# Learned estimates of DFT results for possibly hypothetical materials (not simulated directly)

Calculations on orthorhombic Pd₂Au₂Mg (Immm) with ML-r²SCAN yield a reflectance (450 nm) of 51.2 %.
With ML-r²SCAN, we obtain for AuCa2Pt6 (Fm-3m) a net magnetic moment of 0.000 μB per atom.
With ML-r²SCAN, we obtain for monoclinic Mg₄ScO(BO₃)₃ (Cm) a largest shear thickness coupling k2 of 3.5 %.
With ML-r2SCAN+U, we obtain for SrHf4(AsO4)6 (P213) a highest longitudinal phonon frequency at gamma of 999 cm-1.
With ML-r²SCAN, we obtain for tetragonal Rb₂YbF₄ (I4/mmm) an interband ε2 (3 eV) of 0.213.
With ML-r2SCAN and PBEsol+U, we obtain for tetragonal Zn₂Fe₂OS₃ (P4̄m2) a largest harvesting figure of 0.75 GPa.
Calculations on monoclinic Rb₂NaInAs₂ (P2₁/c) with ML-r2SCAN+rVV10 shifted to the HSE06 gap yield a direct absorption at 589 nm of 8.7 per μm.
With ML-r2SCAN+rVV10, we obtain for rhombohedral Tl₃MoSb₃S₈ (R3̄m) a hole mass (in the ab plane) of 1.05 m_e.
With ML-r²SCAN, we obtain for orthorhombic Rh₂Zn (Pnma) a lowest plasmon of 18.8 eV.
Calculations on trigonal Rb₂LiRhH₆ (P3̄m1) with ML-r²SCAN yield an electron mass (in the ab plane) of 1.19 m_e.
Calculations on Al2SbP (P-4m2) (at 300 K) with ML-r2SCAN+rVV10 yield a median speed (heat carriers) of 2.83 km/s.
With ML-r²SCAN, we obtain for monoclinic Ca₂RuO₅ (C2) a largest longitudinal d of 12.5 pC/N.
Calculations on orthorhombic BiSbCl₈ (Pnma) with ML-r²SCAN yield a hole polaron mass of 9.0 m_e.
Calculations on cubic Y₆Mg₂₃Sb (Fm3̄m) with ML-r²SCAN yield a formation energy with spin-orbit coupling of -0.18 eV/atom.
With ML-r²SCAN, we obtain for tetragonal LaRu₂Sb (P4/mmm) a cohesive energy of 5.05 eV/atom.
Calculations on tetragonal VCu₃Zn₂ (P4/mmm) with ML-r²SCAN yield a plasmonic quality −ε1/ε2 at 633 nm of 0.38.
With ML-r2SCAN+U+rVV10, we obtain for the (101) orthorhombic Zn(OH)Cl surface (Pnma) a predicted gap at face of 3.72 eV.
With ML-r2SCAN+rVV10, we obtain for PtF₄ (110) (Fdd2) on top of ZnGa₂O₄ (100) (Fd3̄m) a shortest distance across of 1.90 Å.
With ML-r2SCAN+rVV10 with HSE06 band edges, we obtain for ScAlN₂ (110) (Pmc2₁) [wurtzite (10-10)] covered by LuS (100) (Fm3̄m) (remark: this method failed a lab check) a hole barrier of 3.12 eV.
Calculations on hexagonal Sr₂RhAl₃ (P6₃/mmc) with ML-r²SCAN yield a wavelength (dip in reflectance) of 610 nm.
Calculations on triclinic V₂Ir₅GaB₂ (P1) with ML-r²SCAN yield a cohesive energy of 6.53 eV/atom.
Calculations on tetragonal BaAuPdGa₂ (I4̄m2) with ML-r²SCAN yield an elastic constant (C13) of 53 GPa.
Calculations on tetragonal Zr₁₂Al₆AgP₁₂Pt (P4/mmm) with ML-r²SCAN yield a highest plasma frequency of 3.68 eV.
With ML-r2SCAN shifted to the HSE06 gap, we obtain for Mg2AlVO6 (P21/c) a refractive index at long wavelengths of 2.30.